Machine-learning estimates for possibly hypothetical materials (not simulated directly):

ML-r2SCAN+rVV10 with HSE06 band edges gives As replacing Se (AsSe) in Tl2HfSe3 in P2_1/m (in the growth that favours it most) (remark: further charges may be stable) a formation energy with Fermi level in mid gap of 0.12 eV.

ML-r2SCAN+D3 predicts that germanium-arsenic-sulfur glass (23 at.% Ge, 6 at.% As and 71 at.% S) (remark: a learned potential made the glass) has a formation energy of -0.19 eV/atom.

ML-HSE06 + SOC predicts that In0.0625Al0.9375As/In0.1875Al0.8125P on GaAs(110) (remark: this method failed a lab check) has a hole barrier from the first layer into the second of 0.39 eV.

ML-r2SCAN meta-GGA gives the Ti3AlC2/CdZnTe2 (001) metal-semiconductor junction an interface energy of -0.78 J/m².

ML-r2SCAN meta-GGA gives the LaH2/GaN (10-10) metal-semiconductor junction an interface energy of 0.41 J/m².

ML-r2SCAN+rVV10 with HSE06 band edges gives a P6_3/mmc GaS (0001)/C2/c LiTa3O8 (010) stack a valence offset (film less substrate) of 2.57 eV.

ML-r2SCAN meta-GGA gives HfCr2Ge2 in P4/mbm an estimated band gap of 0.00 eV.

ML-HSE06 hybrid DFT predicts that Al-Si-Y-O glass (cation ratio Al:Si:Y = 45:36:19) (remark: a learned potential made the glass) has an estimated gap with tail states of 5.61 eV.

an ML model of the study of a defect (r2SCAN+rVV10, against HSE06's band edges) gives N in an interstitial position (N(i)) in In2AlAs3 in C222_1 (remark: further charges may be stable) a defect's formation energy in mid-gap, under the growth that favours it of 3.80 eV.

ML-r2SCAN meta-GGA gives HoV7O19 in P6_322 a formation energy of -2.63 eV per atom.

ML-vdW-DF-cx gives Ba3Li2Fe2Ni3Ge15 in P4/nmm a formation energy of -0.32 eV per atom.

ML-r2SCAN+rVV10 with HSE06 band edges predicts that the TiAl (101)–andalusite-type Al2SiO5 (101) interface has an electron barrier of 2.42 eV.